Surrogate-model predictions

## body-centered cubic Nb(100)/thortveitite-type In2Si2O7(110) stack
surrogate r²SCAN+rVV10 results
remark: this method failed a lab check: work of separation
work of separation: 2.9 J/m²

## Pnma SrNbO3(010) on I-42d CdGeAs2(100)
surrogate r²SCAN+rVV10 results
remark: this method failed a lab check: work of separation
work of separation: 1.6 J/m²

## cubic ZrO2(110)/orthorhombic TlF(100) stack
surrogate r²SCAN+rVV10 results
work of separation: 0.7 J/m²

## β-Li3Sb(111)/rhombohedral Ba2PCl(0001) stack
surrogate r²SCAN+rVV10 results
work of separation: 0.4 J/m²